Predictions of a model fitted to DFT for materials that may not exist (not calculations)

1. P-3m1 La2O2S(0001) on R-3m RbSmO2(10-14): ML-r²SCAN+rVV10 (remark: this method failed a lab check) work of separation 0.8 J/m^2
2. P4/mmm TiAlN2(001) [rock salt (100)] on R-3m YOF(0001): ML-r²SCAN+rVV10 (remark: this method failed a lab check) work of separation 0.7 J/m^2
3. Cmc21 K2S3(110) on P21/c BaO2H2(001): ML-r²SCAN+rVV10 (remark: this method failed a lab check) work of separation 0.4 J/m^2
4. LaCuO3(11-20) (R-3c) on a NiB(010) (Cmcm) substrate: ML-r²SCAN+rVV10 (remark: this method failed a lab check) work of separation 2.2 J/m^2